Machine-learning estimates, not calculations

Task: estimate the estimated r2SCAN result for Cr_int^+2 in In2O3 (Ia-3) (bixbyite).
Answer: hopping barrier for long-range diffusion 1.23 eV

Task: estimate the ML-predicted r2SCAN result for interstitially diffusing Cr carrying total charge +2 in Cu2O (cuprite).
Answer: migration barrier 0.61 eV

Q: What does estimated HSE06 give for vacancy-mediated Re diffusion in La2O3 (P-3m1) (hexagonal, on La's site, paired with a vacancy of La, charge -2)?
A: The energy barrier for diffusion (excluding formation) is 2.27 eV.

Task: estimate the ML-predicted r2SCAN result for the +4 state of diffusing Fe interstitials in HfSiO4 (zircon-type).
Answer: energy barrier for diffusion (excluding formation) 0.83 eV

Task: estimate the estimated HSE06 result for Sn migration by the interstitial mechanism in Sc2O3 (Ia-3) (bixbyite, charge 0).
Answer: long-range migration barrier 1.19 eV

Task: estimate the estimated HSE06 result for mobile interstitial Hf in charge state +3 in rutile SnO2.
Answer: kinetic barrier to long-range diffusion 1.5 eV

Q: What does ML-estimated r2SCAN give for P on the Ge site paired with a Ge vacancy in charge state +1 in Ge (diamond-cubic)?
A: The migration barrier is 1.63 eV.

Task: estimate the estimated HSE06 result for diffusing Pt interstitials [+2] in GeO2 (P42/mnm) (rutile).
Answer: long-range migration barrier 1.25 eV

Task: estimate the surrogate r2SCAN result for H substituting Si and migrating via a Si vacancy with charge +1 in Si (diamond-cubic).
Answer: migration barrier 1.57 eV

Task: estimate the ML-estimated r2SCAN result for the -1 state of Au interstitial in ZrO2 (P42/nmc) (tetragonal).
Answer: long-range migration barrier 1.33 eV

Task: estimate the ML-estimated HSE06 result for the -2 state of K_C with a neighbouring V_C in SiC (3C).
Answer: activation energy for migration 4.59 eV

Task: estimate the estimated r2SCAN result for interstitial Cl diffusion in MoS2 (P63/mmc) (bulk 2H, charge -1).
Answer: hopping barrier for long-range diffusion 1.01 eV

Task: estimate the ML-estimated r2SCAN result for interstitially diffusing Hf with charge 0 in bixbyite Y2O3.
Answer: migration barrier 1.72 eV

Task: estimate the estimated HSE06 result for Br in interstitial configuration in charge state +1 in zircon, ZrSiO4.
Answer: rate-limiting migration barrier 0.29 eV

Task: estimate the ML-r2SCAN result for migration of interstitial Cr in Y3Al5O12 (Ia-3d) (garnet, charge 0).
Answer: rate-limiting migration barrier 0.67 eV

Q: What does ML-estimated r2SCAN give for W atom at an interstitial site in the +2 charge state in crystalline InGaZnO4, with Ga and Zn ordered in rows?
A: The diffusion barrier is 1.03 eV.

Task: estimate the ML-predicted r2SCAN result for Ni migration by the interstitial mechanism in GaSb (F-43m) (zinc-blende, charge +1).
Answer: energy barrier for diffusion (excluding formation) 0.24 eV

Task: estimate the ML-estimated HSE06 result for the +1 state of As_O bound to a nearest-neighbour O vacancy in rutile TiO2.
Answer: diffusion barrier 1.83 eV

Task: estimate the surrogate r2SCAN result for Fe_i carrying total charge +2 in zinc-blende ZnSe.
Answer: migration barrier 0.56 eV

Task: estimate the ML-predicted r2SCAN result for mobile interstitial Mo with charge +6 in wurtzite ZnO.
Answer: rate-limiting migration barrier 1.82 eV

Q: What does ML-r2SCAN give for the +3 state of interstitially diffusing La in SnO (tetragonal)?
A: The migration energy is 1.17 eV.

Q: What does ML-predicted r2SCAN give for Bi substituting N and migrating via a N vacancy in rock-salt TiN?
A: The migration barrier is 3.67 eV.

Q: What does ML-predicted r2SCAN give for substitutional C on the O sublattice diffusing with a O vacancy carrying total charge -2 in BeO (wurtzite)?
A: The migration energy is 5.08 eV.

Task: estimate the ML-r2SCAN result for Si migration by the interstitial mechanism in CdTe (F-43m) (zinc-blende, charge +4).
Answer: migration barrier 1.3 eV

Q: What does surrogate r2SCAN give for S hopping via vacancies in AlN (P63mc) (wurtzite, on N's site, paired with a vacancy of N, charge 0)?
A: The migration energy is 5.2 eV.

Task: estimate the surrogate r2SCAN result for Ge_Si with a neighbouring V_Si in NiSi2 (fluorite-type).
Answer: hopping barrier for long-range diffusion 1.55 eV

Q: What does ML-r2SCAN give for Be in interstitial configuration carrying total charge +2 in LiTaO3 (R3c) (rhombohedral)?
A: The diffusion barrier is 1.22 eV.

Task: estimate the surrogate r2SCAN result for Ga atom at an interstitial site [+3] in AlAs (zinc-blende).
Answer: rate-limiting migration barrier 1.23 eV

Q: What does estimated HSE06 give for Cr migration by the interstitial mechanism in HfO2 (Pca21) (polar orthorhombic, charge +1)?
A: The rate-limiting migration barrier is 2.69 eV.

Task: estimate the ML-r2SCAN result for Ti_int^0 in zinc-blende ZnS.
Answer: diffusion barrier 1.12 eV

Q: What does surrogate r2SCAN give for Cl migration by the vacancy mechanism in CaF2 (Fm-3m) (fluorite-type, on F's site, paired with a vacancy of F, charge +1)?
A: The long-range migration barrier is 1.53 eV.